Machine-learning estimates, not calculations

ML-r2SCAN+rVV10 predicts that tetragonal CuAu(110) on cubic LaH₂(111) has a work per unit area to separate the interface into two free surfaces of 2.29 J m-2. ML-r2SCAN+rVV10 predicts that cubic Ac(111) on orthorhombic Mo₂C(010) has a work per unit area to separate the interface into two free surfaces of 3.42 J m-2. ML-r2SCAN+rVV10 predicts that Ca(111) in contact with Al-terminated Ta₂AlC(0001) (remark: this method has passed no lab check, and failed one on pairs that react) has a reversible work per unit area to separate the interface into two free surfaces of 1.89 J m-2. ML-r2SCAN+rVV10 predicts that rhombohedral CdCl₂(0001) on tetragonal Ga₂Te₅(121) has a work per unit area to separate the interface into two free surfaces of 0.19 J m-2.